Properties predicted by machine learning for real and hypothetical materials

Dy3Cu2Mo15PdO27 (F-43m) / ML-r2SCAN meta-GGA / ω_p: 0.66 eV
bilayer Pd2SbO2 / ML-r2SCAN+rVV10 (remark: this method failed a lab check) / work of separation W_sep: 0.533 J m⁻²
amorphous Zr25In20Sb12Te43 (at.%) / ML-r2SCAN+rVV10 (remark: a learned potential made the glass) / volumetric mass density: 6.05 g/cm^3
amorphous Si0.7Lu0.3O1.85 gate dielectric on 4H-SiC / ML-r2SCAN with hybrid band edges (remark: a learned potential made the glass; this method failed a lab check) / ΔE_c (barrier for electrons): 2.03 eV
CsSmBeTe3 (Cmcm), (011) surface plane / ML-r2SCAN meta-GGA / surface energy: 0.25 J m⁻²
Re2RhV2P3 (P2/m) / ML-r2SCAN+rVV10 / E_f: -0.64 eV atom⁻¹
amorphous HfO2 covered by largely disordered BeZn / ML-r2SCAN meta-GGA (remark: a learned potential made the glass) / work of separation W_sep without relaxation: 2.66 J m⁻²
Li7W12S16 (P1), (001) surface plane / ML-RPBE / adsorption energy of atomic hydrogen at the GGA-RPBE level: 0.10 eV
amorphous SiO2/HfO2 with an oxide layer of 50% Al and 50% Y / ML-r2SCAN meta-GGA (remark: a learned potential made the glass; this method failed a lab check; the HfO2 is largely crystalline) / threshold voltage shift ΔV_th: -0.171 V
Rb2NbO3 (C2/m), neutral O vacancy (VO), oxygen chemical potential at its upper limit / ML-r2SCAN meta-GGA / ΔE_f: 5.97 eV
AgInCr4Te8 (Cmc21) / ML-r2SCAN+rVV10 / E_f: -0.39 eV atom⁻¹
Na2Cd4Cu6Ge5S12O6 (P2), Cr on Cd's site, in the growth that favours it most / ML-r2SCAN with HSE06 band edges (remark: further charges may be stable) / defect formation energy at mid-gap: 2.04 eV